Estimates from a network trained on simulations for possibly hypothetical materials:

When amorphous Te48Hf29Bi23 oxide is calculated with ML-r2SCAN+rVV10 (remark: a learned potential made the glass), the mean coordination of the cations is 4.97. We ran ML-r2SCAN+rVV10 on a-Si0.74Zr0.19Al0.07O1.965 (remark: a learned potential made the glass) and found that its mean coordination of the cations is 4.26. We ran ML-r2SCAN+rVV10 on a-Al0.52Sr0.33Y0.15O1.335 (remark: a learned potential made the glass) and found that its mean coordination of the cations is 5.23. We ran ML-r2SCAN+rVV10 on a-Si0.6Ba0.21K0.19O1.505 (remark: a learned potential made the glass) and found that its mean coordination of the cations is 5.21. When a-Sr0.95Si0.05O1.05 is calculated with ML-r2SCAN+rVV10 (remark: a learned potential made the glass), the mean coordination of the cations is 5.42. We ran ML-r2SCAN+rVV10 on a-SiMgOxNy (Si:Mg = 95:5, O:N = 35:65) (remark: a learned potential made the glass) and found that its mean coordination of the cations is 4.04. When amorphous Al62Zr38 oxide is calculated with ML-r2SCAN+rVV10 (remark: a learned potential made the glass), the mean coordination of the cations is 5.33. We ran ML-r2SCAN+rVV10 on a-Si0.73Na0.17Te0.1O1.745 (remark: a learned potential made the glass) and found that its mean coordination of the cations is 4.20. We ran ML-r2SCAN+rVV10 on amorphous Bi70Se30 oxide (remark: a learned potential made the glass) and found that its mean coordination of the cations is 5.03. When a-Sn0.39Ga0.27Si0.19In0.15O1.79 is calculated with ML-r2SCAN+rVV10 (remark: a learned potential made the glass), the mean coordination of the cations is 5.14. We ran ML-r2SCAN+rVV10 on amorphous Al45Ba36Ti10Si9 oxide (remark: a learned potential made the glass) and found that its mean coordination of the cations is 5.31. We ran ML-r2SCAN+rVV10 on a-Te0.81Al0.19O1.905 (remark: a learned potential made the glass) and found that its mean coordination of the cations is 4.05. We ran ML-r2SCAN+rVV10 on a-Ta0.7Hf0.16Al0.14O2.28 (remark: a learned potential made the glass) and found that its mean coordination of the cations is 5.59. When amorphous Si71Hf29 oxynitride with 13% N is calculated with ML-r2SCAN+rVV10 (remark: a learned potential made the glass), the mean coordination of the cations is 4.47. We ran ML-r2SCAN+rVV10 on amorphous Hf35Zr35Ba19Ti11 oxide (remark: a learned potential made the glass) and found that its mean coordination of the cations is 6.47. When a-PCaOxNy (P:Ca = 79:21, O:N = 83:17) is calculated with ML-r2SCAN+rVV10 (remark: a learned potential made the glass), the mean coordination of the cations is 4.50. When a-Sr0.59Bi0.41O1.205 is calculated with ML-r2SCAN+rVV10 (remark: a learned potential made the glass), the mean coordination of the cations is 5.04. We ran ML-r2SCAN+rVV10 on a-In0.51Sn0.28Si0.21O1.745 (remark: a learned potential made the glass) and found that its mean coordination of the cations is 5.36. We ran ML-r2SCAN+rVV10 on a-Bi0.47Ta0.38Nb0.15O2.03 (remark: a learned potential made the glass) and found that its mean coordination of the cations is 5.72. When a-Al0.65B0.17Ge0.1Y0.08O1.55 is calculated with ML-r2SCAN+rVV10 (remark: a learned potential made the glass), the mean coordination of the cations is 4.54. When amorphous Zn47Sn29Ga21In3 oxide is calculated with ML-r2SCAN+rVV10 (remark: a learned potential made the glass), the mean coordination of the cations is 4.88. We ran ML-r2SCAN+rVV10 on amorphous Hf70Sr30 oxynitride with 26% N (remark: a learned potential made the glass) and found that its mean coordination of the cations is 5.94. When a-In0.51Ga0.22Zn0.16Al0.11O1.42 is calculated with ML-r2SCAN+rVV10 (remark: a learned potential made the glass), the mean coordination of the cations is 5.03. When a-Hf0.38La0.36Sr0.26O1.56 is calculated with ML-r2SCAN+rVV10 (remark: a learned potential made the glass), the mean coordination of the cations is 6.29.